ML-r²SCAN with HSE06 band edges predicts that a substitutional Co impurity at the Sc site in Ga₃ScAs₄ in P4̄3m, #215 (growth conditions giving the lowest defect formation energy) (remark: further charges may be stable) has a formation energy with Fermi level in mid gap of 0.9 eV.
an ML model of the study of a defect (r²SCAN, against HSE06's band edges) predicts that interstitial H in Ca3GeO in R-3m (remark: further charges may be stable) has a defect's formation energy in mid-gap, under the growth that favours it of 0.9 eV.